| Compound | Space group | Functional | Result |
|---|---|---|---|
| Cr2Ga4Zr | I4/mmm | ML-r2SCAN | plasma frequency 2.08 eV |
| C2RhV2 | P4/mbm | ML-r2SCAN | formation energy from the elements -0.34 eV per atom |